Estimated by a model fitted to DFT

trigonal BaMg2P2(0001) covered by hexagonal Si3N4(0001) was studied in ML-predicted r2SCAN+rVV10, where its work of separation equals 2.67 J/m^2. Within ML-predicted r2SCAN+rVV10, rhombohedral Fe2O3(0001) covered by rhombohedral BaSnF6(11-20) is found to have a work of separation of 0.49 J/m^2. B2 HoMg(100) covered by CsCl-type LiTl(100) was studied in ML-predicted r2SCAN+rVV10, where its work of separation equals 1.92 J/m^2. cubic ErSb(100) covered by B27-TiB(001) was studied in ML-predicted r2SCAN+rVV10, where its work of separation equals 2.41 J/m^2. Within ML-predicted r2SCAN+rVV10, Pm-3m TaIr3(100) on P4/mmm CuAu(101) is found to have a work of separation of 3.99 J/m^2. Within ML-predicted r2SCAN+rVV10, orthorhombic CaCl2(110) covered by tetragonal Y2BiO2(001) (remark: this method failed a lab check: work of separation) is found to have a work of separation of 0.69 J/m^2. cubic YPt3(110) covered by hexagonal PtSb(10-10) was studied in ML-predicted r2SCAN+rVV10, where its work of separation equals 2.8 J/m^2. cubic KHgF3(100) covered by tetragonal LaCuOS(001) was studied in ML-predicted r2SCAN+rVV10, where its work of separation equals 1.42 J/m^2. Fm-3m Pd(100) on P4/mmm FePt(101) was studied in ML-predicted r2SCAN+rVV10, where its work of separation equals 3.78 J/m^2. tetragonal Cu2HgSiTe4(001) covered by cubic Laves phase PrPt2(100) was studied in ML-predicted r2SCAN+rVV10 (remark: this method failed a lab check: work of separation), where its work of separation equals 2 J/m^2. Within ML-predicted r2SCAN+rVV10, hexagonal Cr2AlC(0001) covered by hexagonal Pd2Si(11-21) is found to have a work of separation of 4.28 J/m^2. CsCl-type HoHg(111) covered by L12 ThRh3(111) was studied in ML-predicted r2SCAN+rVV10, where its work of separation equals 3.17 J/m^2. Within ML-predicted r2SCAN+rVV10, Pnma MoGe2(101) on Fm-3m Ag(100) is found to have a work of separation of 2.16 J/m^2. cubic GeTe(111) covered by fcc Co(100) was studied in ML-predicted r2SCAN+rVV10 (remark: this method failed a lab check: work of separation), where its work of separation equals 2.18 J/m^2. cubic MgAg(100) covered by monoclinic NbSb2(20-1) was studied in ML-predicted r2SCAN+rVV10, where its work of separation equals 1.7 J/m^2. Within ML-predicted r2SCAN+rVV10, trigonal HfS2(0001) covered by antiperovskite Na3OCl(100) is found to have a work of separation of 0.48 J/m^2. CsCl-type NdCd(111) covered by B2 HoMg(110) was studied in ML-predicted r2SCAN+rVV10, where its work of separation equals 1.98 J/m^2. Im-3m Mo(110) on Pnnm RuP2(001) was studied in ML-predicted r2SCAN+rVV10 (remark: this method failed a lab check: work of separation), where its work of separation equals 3.99 J/m^2. Within ML-predicted r2SCAN+rVV10, tetragonal BaTe2(100) covered by hexagonal MoC(10-11) (remark: this method failed a lab check: work of separation) is found to have a work of separation of 1.57 J/m^2. F-43m ZnS(100) on P4/nmm SrTiN2(001) was studied in ML-predicted r2SCAN+rVV10, where its work of separation equals 1.29 J/m^2. Within ML-predicted r2SCAN+rVV10, orthorhombic FeAl3Si2(001) covered by TaN(10-10) [P-6m2] is found to have a work of separation of 3.04 J/m^2. Within ML-predicted r2SCAN+rVV10, orthorhombic AlGaN2(110) [wurtzite (10-10)] covered by tetragonal LuVO4(110) is found to have a work of separation of 1.64 J/m^2. Pn-3m Ag2O(110) on Fm-3m BaO(100) was studied in ML-predicted r2SCAN+rVV10, where its work of separation equals 1.26 J/m^2. L12 ThRh3(100) covered by cubic LaH2(111) was studied in ML-predicted r2SCAN+rVV10, where its work of separation equals 3.52 J/m^2.